compound; theory; remark; valence band offset of the first layer with respect to the second layer [eV]
Ge/Hg0.0625Mg0.9375S on Ge(110); ML-HSE06+SOC; this method failed a lab check; 2.5
GaAsP (P content 68.75%)/AlGaP (Al content 50%) heterojunction, strained to GaAs0.9375P0.0625 (001); ML-HSE06+SOC; this method failed a lab check; 0.4
InGaAs (In content 93.75%)/Zn0.1875Mg0.8125S0.625Te0.375 heterojunction, strained to InP (110); ML-HSE06+SOC; this method failed a lab check; 1.1
AlGaAs (Al content 31.25%)/ZnS0.5625Se0.1875Te0.25 heterojunction, strained to Ge (110); ML-HSE06+SOC; this method failed a lab check; 0.6
CdSTe (Te content 25%)/In0.4375Al0.5625P0.625Sb0.375 heterojunction, strained to InAs (001); ML-HSE06+SOC; this method failed a lab check; -0.8
SiGe (Ge content 93.75%)/AlAsP (P content 87.5%) heterojunction, strained to Al0.1875Ga0.8125As (001); ML-HSE06+SOC; this method failed a lab check; 1.4
Ge/SiGe (Ge content 68.75%) heterojunction, strained to In0.325Ga0.675As (110); ML-HSE06+SOC; this method failed a lab check; 0.2
ZnMgSe (Zn content 50%)/Zn0.875Mg0.125S0.125Se0.875 heterojunction, strained to GaAs (001); ML-HSE06+SOC; this method failed a lab check; -0.2
Ge/In0.4375Al0.5Ga0.0625P heterojunction, strained to InP (001); ML-HSE06+SOC; this method failed a lab check; 1.2
Si/Al0.8125Ga0.1875As0.125P0.875 heterojunction, strained to Si0.625Ge0.375 (001); ML-HSE06+SOC; this method failed a lab check; 0.5
GaAsSb (Sb content 25%)/Cd0.5625Mg0.4375S0.3125Se0.6875 heterojunction, strained to GaAs (001); ML-HSE06+SOC; this method failed a lab check; 1.6
In0.3125Al0.6875As0.3125P0.6875/ZnSTe (Te content 56.25%) heterojunction, strained to GaAs (001); ML-HSE06+SOC; this method failed a lab check; -0.3
InGaSb (In content 31.25%)/In0.4375Al0.5625As0.6875Sb0.3125 heterojunction, strained to GaSb (001); ML-HSE06+SOC; this method failed a lab check; 0.6
AlAs/In0.3125Al0.6875As0.25Sb0.75 heterojunction, strained to AlAs (001); ML-HSE06+SOC; this method failed a lab check; -1.3
ZnSTe (Te content 37.5%)/SiGe (Ge content 87.5%) heterojunction, strained to GaAs (001); ML-HSE06+SOC; this method failed a lab check; -1.0
MgS/GaAs0.5Sb0.5 on GaAs(001); ML-HSE06+SOC; this method failed a lab check; -2.5
In0.1875Al0.0625Ga0.75Sb/In0.25Ga0.75As0.375Sb0.625 heterojunction, strained to AlSb (001); ML-HSE06+SOC; this method failed a lab check; 0.1
InAsP (P content 31.25%)/Zn0.375Cd0.25Mg0.375Se0.9375Te0.0625 heterojunction, strained to Zn0.125Cd0.875Se (001); ML-HSE06+SOC; this method failed a lab check; 0.8
InAs/In0.4375Al0.5625As0.75Sb0.25 heterojunction, strained to GaSb (001); ML-HSE06+SOC; this method failed a lab check; 0.0
SiGe (Ge content 12.5%)/SiGe (Ge content 53.125%) heterojunction, strained to Si0.25Ge0.75 (110); ML-HSE06+SOC; this method failed a lab check; -0.2
MgSTe (Te content 12.5%)/Al0.5625Ga0.4375As0.4375Sb0.5625 heterojunction, strained to In0.125Al0.8125Ga0.0625As0.5Sb0.5 (001); ML-HSE06+SOC; this method failed a lab check; -1.8
In0.5Ga0.5As0.9375P0.0625/MgSeTe (Te content 6.25%) heterojunction, strained to Hg0.6875Zn0.3125Se (001); ML-HSE06+SOC; this method failed a lab check; 1.5
InAsSb (Sb content 18.75%)/InGaSb (In content 43.75%) heterojunction, strained to InP (110); ML-HSE06+SOC; this method failed a lab check; -0.6
In0.8125Ga0.1875As/Zn0.1875Mg0.8125S0.625Te0.375 on GaAs(001); ML-HSE06+SOC; this method failed a lab check; 0.9
GaAs0.4375P0.375Sb0.1875/Ge on Si(001); ML-HSE06+SOC; this method failed a lab check; -0.4
InGaSb (In content 12.5%)/AlAsSb (Sb content 87.5%) heterojunction, strained to AlAs0.25Sb0.75 (001); ML-HSE06+SOC; this method failed a lab check; 0.6
In0.6875Al0.0625Ga0.25As/In0.125Al0.1875Ga0.6875As heterojunction, strained to GaAs (001); ML-HSE06+SOC; this method failed a lab check; 0.3
In0.75Ga0.25As0.4375P0.5625/In0.6875Ga0.3125As on InAs(001); ML-HSE06+SOC; this method failed a lab check; -0.1
GaAs/GaP on InP(001); ML-HSE06+SOC; this method failed a lab check; 0.2
AlGaAs (Al content 75%)/MgS heterojunction, strained to GaAs (001); ML-HSE06+SOC; this method failed a lab check; 2.3
AlSb/InAsSb (Sb content 25%) heterojunction, strained to GaSb (001); ML-HSE06+SOC; this method failed a lab check; -0.1
In0.375Al0.625As0.6875P0.3125/Al0.1875Ga0.8125As0.75Sb0.25 heterojunction, strained to GaAs (110); ML-HSE06+SOC; this method failed a lab check; -0.7